Output of a DFT surrogate for known or invented materials (not calculations).

Q: What does ML-r2SCAN give for CsPaB₂O₆ in Pmn2₁, no. 31?
A: The static dielectric constant is 10.

Q: What does ML-r2SCAN give for the titanium nickel bismuth antimonide Ti₃Ni₄Bi₂Sb₂ in I4̄2m, no. 121?
A: The static dielectric constant is 27.

Task: estimate the ML-r2SCAN and PBEsol+U result for the yttrium indium sulfide Y₃InS₆ in Ia3̄, no. 206.
Answer: static dielectric constant 15

Task: estimate the ML-r2SCAN+rVV10 result for Sr₈Se₇S in P1̄, no. 2.
Answer: static dielectric constant 11

Q: What does ML-r2SCAN+rVV10 give for Rb₂PuZn₁₂Te₉S₆ in C2/m, no. 12?
A: The static dielectric constant is 12.

Task: estimate the ML-r2SCAN result for SnZnOTe in P6₃mc, no. 186.
Answer: static dielectric constant 30

Q: What does ML-HSEsol give for the cerium cobalt selenide Ce₂CoSe₄ in P2₁, no. 4?
A: The static dielectric constant is 21.

Q: What does ML-r2SCAN give for SrBe(PO4)F in P21/m?
A: The static dielectric constant is 8.

Task: estimate the ML-r2SCAN and r2SCAN+rVV10 result for Sb₃AsS₆ in Pmc2₁, no. 26.
Answer: static dielectric constant 81

Q: What does ML-r2SCANh give for C₁₀H₈N₂O₃S in P1̄, no. 2?
A: The static dielectric constant is 4.1.

Task: estimate the ML-r2SCAN result for Zn3(BO3)(PO4) in Cm.
Answer: static dielectric constant 10

Task: estimate the ML-r2SCANh result for As2O3 in R-3c.
Answer: static dielectric constant 6.4

Q: What does ML-r2SCANh give for LuBi₂SbO₈ in P2/c, no. 13?
A: The static dielectric constant is 21.

Task: estimate the ML-r2SCAN result for Sr₈Nb₂Tc₃Pt₃O₂₂ in R32, no. 155.
Answer: static dielectric constant 24

Task: estimate the ML-r2SCAN+U and HSE06 result for CrInSe3O12 in P63/mcm.
Answer: static dielectric constant 7

Q: What does ML-r2SCAN and r2SCAN+rVV10 give for TlVPS₅ in C2/m, no. 12?
A: The static dielectric constant is 17.

Q: What does ML-r2SCAN+U and HSE06 give for the calcium fluoride CaF₂ in Pa3̄, no. 205?
A: The static dielectric constant is 10.

Q: What does ML-r2SCANh give for Zn7CuGeS4F9 in P21?
A: The static dielectric constant is 9.

Q: What does ML-r2SCAN give for NdYB₂N₄ in R32, no. 155?
A: The static dielectric constant is 19.

Task: estimate the ML-r2SCAN+rVV10 result for Pb(OH)Br in Pnma, no. 62.
Answer: static dielectric constant 24

Task: estimate the ML-r2SCAN and r2SCAN+rVV10 result for Be₃AlZn₂Te₂P₃ in Cmc2₁, no. 36.
Answer: static dielectric constant 10

Task: estimate the ML-r2SCAN+U, with HSE06's ε∞ result for MnSO4 in C2/c.
Answer: static dielectric constant 8

Task: estimate the ML-r2SCAN result for CaLa2SiGe2N9 in P21/c.
Answer: static dielectric constant 18

Task: estimate the ML-r2SCAN+U, with HSE06's ε∞ result for MnSiGeO5 in R-3c.
Answer: static dielectric constant 11